Surrogate-model predictions for known or invented materials.

Calculations on Th5Tc3 in P312 with ML-r2SCAN+rVV10 yield a plasma frequency ω_p of 2.74 eV. With an ML model of a dielectric-dependent hybrid with spin–orbit coupling, we obtain for LaAl0.75Sc0.25O3/AgTa0.25Nb0.75O3 on LSAT(001) (remark: this method failed a lab check) a valence band lineup (first layer measured from the second layer) of -0.97 eV. With ML-DFT-PBEsol, we obtain for the (121) surface of Tb2Co3Zn5 in Ibam a vacuum work function of 3.88 eV. Calculations on PbRhFCl4 in C2/m with ML-r2SCAN+rVV10 yield a formation energy from the elements of -1.31 eV/atom. With ML-hybrid DFT (HSE06), we obtain for amorphous Si12S10Se78 (remark: a learned potential made the glass) a predicted band gap E_g excluding band-tail states of 2.46 eV. Calculations on AgAlSeS in #24 with ML-r2SCAN, without spin-orbit coupling, over all directions yield an average electron effective mass of 0.223 m_e. Calculations on Al at the Cd position (Al_Cd) in CdBeS2 in #122 with ML-hybrid DFT (HSE06) (remark: further charges may be stable) yield a charge-state transition level (0/−1) referenced to the VBM of 3.44 eV. With ML-r2SCAN with HSE06 band edges, we obtain for a Se monovacancy (V_Se) in ordered AgBSe1.5S0.5 in #5 (in the growth regime where the defect forms most readily) (remark: further charges may be stable) a formation energy for E_F in the middle of the band gap of 2.16 eV. Calculations on Li2CaSn2Te2S2 in #1 with ML-r2SCAN+rVV10 yield a bulk modulus of 32.0 GPa. Calculations on interstitial Zn (Zn_i) in ordered Mg0.5Zn0.5O in #147 (in the growth regime where the defect forms most readily) with ML-r2SCAN with HSE06 band edges (remark: further charges may be stable) yield a formation energy for E_F in the middle of the band gap of 1.02 eV. Calculations on YZn12 on Ge(110) with ML-r2SCAN with HSE06 band edges (remark: this method failed a lab check) yield an electron Schottky barrier of 0.50 eV. Calculations on amorphous Bi-doped GeO2 (20 cation % Bi) with ML-DFT (r2SCAN) (remark: a learned potential made the glass) yield a static dielectric constant of 8.6.